Estimated by a model fitted to DFT

Calculations on tetragonal Sr₄As₂O(001) on top of rhombohedral InSe(0001) with ML-r²SCAN+rVV10 yield an interfacial work of separation of 0.43 J/m^2.
Calculations on body-centered cubic K(110) on top of scheelite-type CaWO₄(001) with ML-r²SCAN+rVV10 (remark: this method failed a lab check: work of separation) yield an interfacial work of separation of 0.47 J/m^2.
With ML-r²SCAN+rVV10, we obtain for cubic LaPb₃(110) on top of cubic CsH(110) (remark: this method failed a lab check: work of separation) an interfacial work of separation of 0.6 J/m^2.
With ML-r²SCAN+rVV10, we obtain for cubic ZnS(110) on top of orthorhombic perovskite GdGaO₃(100) an interfacial work of separation of 1.35 J/m^2.
Calculations on Fm-3m HfB12(110) on P4/mbm Ta3B2(110) with ML-r²SCAN+rVV10 yield an interfacial work of separation of 5.62 J/m^2.
Calculations on P63/mmc Ru(10-10) on Pnma YCuS2(100) with ML-r²SCAN+rVV10 (remark: this method failed a lab check: work of separation) yield an interfacial work of separation of 1.93 J/m^2.
With ML-r²SCAN+rVV10, we obtain for cubic NbN(100) on top of hcp Er(0001) an interfacial work of separation of 2.97 J/m^2.
Calculations on a film of Be(0001) on MgAl₂O₄(001) (spinel type) with ML-r²SCAN+rVV10 (remark: this method failed a lab check: a work of adhesion's change between two substrates) yield an interfacial work of separation of 0.65 J/m^2.
With ML-r²SCAN+rVV10, we obtain for cubic Laves phase YPt₂(110) on top of tetragonal Ga₂AsP(112) [zincblende (110)] (remark: this method failed a lab check: work of separation) an interfacial work of separation of 1.84 J/m^2.
With ML-r²SCAN+rVV10, we obtain for tetragonal Cr₅B₃(112) on top of rhombohedral B₆P(011̄2) (remark: this method failed a lab check: work of separation) an interfacial work of separation of 3.92 J/m^2.
With ML-r²SCAN+rVV10, we obtain for I4/mmm Cs2HgO2(001) on F-43m BN(110) an interfacial work of separation of 0.4 J/m^2.
Calculations on cubic Ir₃Ge₇(110) on top of hexagonal SrAs(101̄0) with ML-r²SCAN+rVV10 (remark: this method failed a lab check: work of separation) yield an interfacial work of separation of 1.73 J/m^2.
With ML-r²SCAN+rVV10, we obtain for t-HfO₂(001) on top of orthorhombic Sr₂SnS₄(100) an interfacial work of separation of 0.6 J/m^2.
Calculations on orthorhombic MoGe₂(001) on top of t-ZrO₂(001) with ML-r²SCAN+rVV10 (remark: this method failed a lab check: work of separation) yield an interfacial work of separation of 1.49 J/m^2.
Calculations on tetragonal NbAs(001) on top of cubic Pd₃Sn(100) with ML-r²SCAN+rVV10 yield an interfacial work of separation of 3.82 J/m^2.
With ML-r²SCAN+rVV10, we obtain for trigonal TiTe₂(0001) on top of trigonal Li₂ZrF₆(101̄0) (remark: this method failed a lab check: work of separation) an interfacial work of separation of 0.17 J/m^2.
Calculations on Fm-3m BaS(100) on Pm-3m RbCaF3(100) with ML-r²SCAN+rVV10 yield an interfacial work of separation of 0.98 J/m^2.
Calculations on cubic AuZn(110) on top of CaF2-type NiSi₂(111) with ML-r²SCAN+rVV10 yield an interfacial work of separation of 2.21 J/m^2.
Calculations on a film of Fe(110) on Li₂SiO₃(100) (lithium metasilicate type) with ML-r²SCAN+rVV10 (remark: this method failed a lab check: a work of adhesion's change between two substrates) yield an interfacial work of separation of 0.73 J/m^2.
With ML-r²SCAN+rVV10, we obtain for cubic AgBr(111) on top of rhombohedral RbDyO₂(0001) an interfacial work of separation of 0.53 J/m^2.
Calculations on Fm-3m ThN(111) on R-3m AgScO2(0001) with ML-r²SCAN+rVV10 (remark: this method failed a lab check: work of separation) yield an interfacial work of separation of 2.3 J/m^2.
With ML-r²SCAN+rVV10, we obtain for rhombohedral RbHoS₂(0001) on top of trigonal InSiTe₃(0001) an interfacial work of separation of 0.27 J/m^2.
Calculations on hexagonal VP(101̄0) on top of hexagonal AlN(101̄0) with ML-r²SCAN+rVV10 (remark: this method failed a lab check: work of separation) yield an interfacial work of separation of 1.26 J/m^2.
Calculations on tetragonal MoSi₂(110) on top of hexagonal MoTe₂(0001) with ML-r²SCAN+rVV10 (remark: this method failed a lab check: work of separation) yield an interfacial work of separation of 0.83 J/m^2.
With ML-r²SCAN+rVV10, we obtain for orthorhombic Ba₃P₄(010) on top of orthorhombic CsCuO(110) an interfacial work of separation of 0.5 J/m^2.
With ML-r²SCAN+rVV10, we obtain for face-centered cubic Pb(110) on top of cubic ScNiSb(110) (remark: this method failed a lab check: work of separation) an interfacial work of separation of 1.37 J/m^2.
Calculations on cubic NdSe(100) on top of bct In(110) with ML-r²SCAN+rVV10 yield an interfacial work of separation of 1.01 J/m^2.
Calculations on tetragonal Nb₅Te₄(100) on top of cubic RuAl(110) with ML-r²SCAN+rVV10 yield an interfacial work of separation of 1.24 J/m^2.
With ML-r²SCAN+rVV10, we obtain for NaCl-type NdTe(100) on top of hexagonal Hf(101̄0) an interfacial work of separation of 1.82 J/m^2.
With ML-r²SCAN+rVV10, we obtain for cubic PbTe(111) on top of orthorhombic PtO₂(010) an interfacial work of separation of 1.16 J/m^2.
Calculations on cubic TmAu(110) on top of cubic PbS(110) with ML-r²SCAN+rVV10 (remark: this method failed a lab check: work of separation) yield an interfacial work of separation of 1.63 J/m^2.
With ML-r²SCAN+rVV10, we obtain for rhombohedral MoB₂(101̄1) on top of hexagonal Nb₂GaC(101̄0) an interfacial work of separation of 3.12 J/m^2.